Neural-network predictions (not simulated directly).

We ran ML-r2SCAN on La4Cu15Ge2B4 (space group P4mm) and found that its electrical resistivity at 300 K is 35.6 μΩ-cm.
When hexagonal Co₃Mn₂Ta (space group P6₃/mcm) is calculated with ML-PBEsol+SOC, the electrical resistivity at 300 K is 70 μΩ-cm.
We ran ML-r2SCAN on hexagonal AsNi₄P₃Sr₂ (space group P6₃mc) and found that its electrical resistivity at 300 K is 38.4 μΩ-cm.
When rhombohedral C₇U₂Zr₇ (space group R3̄m) is calculated with ML-r2SCAN, the electrical resistivity at 300 K is 47 μΩ-cm.
When rhombohedral In₄P₃ (space group R3̄m) is calculated with ML-PBEsol+SOC, the electrical resistivity at 300 K is 28.1 μΩ-cm.
When cubic AgPt₉RhSn₂ (space group F4̄3m) is calculated with ML-PBEsol, the electrical resistivity at 300 K is 42.6 μΩ-cm.
When Mg5Zn5TeAsSe10 (space group Pm) is calculated with ML-r2SCAN, the electrical resistivity at 300 K is 78 μΩ-cm.
When RuOs3B8 (space group P32) is calculated with ML-r2SCAN, the electrical resistivity at 300 K is 25.4 μΩ-cm.
When SrNd3Sc3ZnN2 (space group Pnma) is calculated with ML-PBEsol, the electrical resistivity at 300 K is 102 μΩ-cm.
We ran ML-r2SCAN on tetragonal AgMgSi₂Sr (space group I4̄m2) and found that its electrical resistivity at 300 K is 13.5 μΩ-cm.
When monoclinic C₉Cr₅LiSe₈ (space group C2/m) is calculated with ML-r2SCAN, the electrical resistivity at 300 K is 63 μΩ-cm.
We ran ML-r2SCAN on CaLaGaAu3 (space group R3m) and found that its electrical resistivity at 300 K is 49 μΩ-cm.
We ran ML-r2SCAN on monoclinic C₂W (space group C2/m) and found that its electrical resistivity at 300 K is 25.5 μΩ-cm.
When tetragonal Al₂BMgRu₂ (space group P4/mmm) is calculated with ML-r2SCAN, the electrical resistivity at 300 K is 19.5 μΩ-cm.
We ran ML-r2SCAN on V2CS (space group R-3m) and found that its electrical resistivity at 300 K is 65 μΩ-cm.
We ran ML-r2SCAN on hexagonal B₄ScTa (space group P6/mmm) and found that its electrical resistivity at 300 K is 6.8 μΩ-cm.